All values below are estimates from a machine-learned model of what the named method would give, not calculations or measurements. Some random noise has been added.

With ML-predicted r²SCAN, the segregation energy (negative when the best interface site is more stable than a site inside the semiconductor) for N occupying one Si site placed at the Pt7Cu-on-Si(110) interface (remark: an idealized interface) is -2.81 eV.
Checked the ML-predicted r²SCAN dopant segregation energy (positive if the dopant prefers the semiconductor interior to every interface site) for the Zn_i defect at the interface of YGe on Si(111) (remark: an idealized interface) and got about -1.3 eV.
[ML-predicted r²SCAN] The energy of segregation (dopant at the optimal interface site minus dopant in the semiconductor) for C substituting for Si at the junction of Pd and Si(100) (remark: an idealized interface) is about -0.4 eV.
The interface segregation energy obtained with ML-predicted r²SCAN for Be substituting for Si located at the Si(100)/Ti boundary (remark: an idealized interface) is -2.1 eV.
Q: What is the ML-predicted r²SCAN interface segregation energy (referenced to the dopant inside the semiconductor, negative if the best interface site attracts it) for the Li interstitial at the boundary between Si(111) and a film of Ir (remark: an idealized interface)? A: -1.3 eV.
The ML-predicted r²SCAN result for the segregation energy (best interface site versus semiconductor bulk, negative values favour pile-up) of an extra Li atom between lattice sites placed at the Hf2Pd (relaxed from COD 1522586)-on-Si(100) interface (remark: an idealized interface) is -0.67 eV.
As for P on a host lattice site at the interface that Si(110) forms with Ta3Au (relaxed from COD 1510309) (remark: an idealized interface), the segregation energy (negative when the best interface site is more stable than a site inside the semiconductor) with ML-predicted r²SCAN comes out at -2.0 eV.
For a single Al atom replacing Si located at the Si(111)/BaGe (relaxed from COD 2311050) boundary (remark: an idealized interface), the ML-predicted r²SCAN dopant segregation energy is -1.15 eV.
